Estimates for ideal, clean interfaces

| Crystal | Functional | Remark | Work of separation [J/m2] |
|---|---|---|---|
| Pm-3m PaIr3(100) on P42/mnm GeO2(100) | ML-estimated r2SCAN+rVV10 | this method failed a lab check: work of separation | 2.35 |
| V3Sb (110) on top of Au (110) | ML-estimated r2SCAN+rVV10 | - | 4.49 |
| C2/m NbSb2(10-1) on I4/mcm Ir3Si(001) | ML-estimated r2SCAN+rVV10 | - | 2.88 |
| MoGe2 (100) on top of LaS (100) | ML-estimated r2SCAN+rVV10 | - | 1.9 |
| HfSi2 (021) on top of ZrSi2 (010) | ML-estimated r2SCAN+rVV10 | - | 2.99 |
| Ti2O (10-10) on top of BaMg2Bi2 (0001) | ML-estimated r2SCAN+rVV10 | this method failed a lab check: work of separation | 2.18 |
| R-3m CuRhO2(10-14) on Fm-3m MgO(100) | ML-estimated r2SCAN+rVV10 | - | 0.92 |
| LaMg (100) on top of Sr3SnO (100) | ML-estimated r2SCAN+rVV10 | - | 1.34 |
| Rh (110) on top of TiAl3 (001) | ML-estimated r2SCAN+rVV10 | - | 5.28 |
| TiRe (111) on top of CaMoO4 (112) | ML-estimated r2SCAN+rVV10 | this method failed a lab check: work of separation | 1.96 |
| TiSi2 (001) [Fddd] on top of Sb2TeSe2 (0001) | ML-estimated r2SCAN+rVV10 | this method failed a lab check: work of separation | 0.96 |
| Pm-3m TmTl(111) on R-3m HgIn(11-20) | ML-estimated r2SCAN+rVV10 | - | 1.98 |
| Ba2In2O5 (100) on top of tetragonal GeO2 (110) | ML-estimated r2SCAN+rVV10 | - | 2.14 |
| Se (10-10) on top of RbLaSe2 (0001) | ML-estimated r2SCAN+rVV10 | - | 0.27 |
| Ti2AlC (0001) on top of CoB (110) | ML-estimated r2SCAN+rVV10 | - | 5.36 |
| Pbam Ru5Si3(110) on Pnma Sb2S3(100) | ML-estimated r2SCAN+rVV10 | this method failed a lab check: work of separation | 1.93 |
| Fm-3m TaN(100) on Fm-3m YSe(100) | ML-estimated r2SCAN+rVV10 | - | 1.22 |
| Li2Te (111) on top of TiO2 (112) [I41/amd] | ML-estimated r2SCAN+rVV10 | - | 0.53 |
| VN (100) on top of RuAl (111) | ML-estimated r2SCAN+rVV10 | - | 3.04 |
| Fm-3m CaS(100) on Pm-3m KMgH3(100) | ML-estimated r2SCAN+rVV10 | - | 0.36 |
| Re (10-10) on top of GaGeTe (0001) | ML-estimated r2SCAN+rVV10 | this method failed a lab check: work of separation | 1.09 |
| V3Sn (100) on top of In2S3 (001) | ML-estimated r2SCAN+rVV10 | this method failed a lab check: work of separation | 2.13 |
| Ca4P2O (110) on top of ilmenite-type CaSnO3 (01-12) | ML-estimated r2SCAN+rVV10 | - | 1.12 |
| PrH2 (111) on top of InN (10-10) | ML-estimated r2SCAN+rVV10 | this method failed a lab check: work of separation | 1.87 |